Estimates, from a fitted model

Hi all, just a reminder that the ML-estimated characteristic Debye temperature of Zr2Ni0.3Fe0.7 is 236 K.